Estimates, from a fitted model

For each compound: ML-estimated fusion temperature [K]; ML-estimated Young's modulus [gigapascals]; ML-estimated compression modulus [GPa]
NaLuF4 (sodium lutetium fluoride) is 1223 86 77
LaLiF4 (lanthanum lithium fluoride) is 1183 85 77
Ti3Pb2 is 1559 104 94
Cs2ZrI6 (cesium zirconium iodide) is 1014 15.9 11.3
BaAl2GeS6 is 1323 55 38.4
Rb2Sn4O9 (rubidium tin oxide) is 1753 134 112
CrAg(AsS3)2 (P2/c) is 919 41.6 30.2
CeGe2F2 is 1329 80 69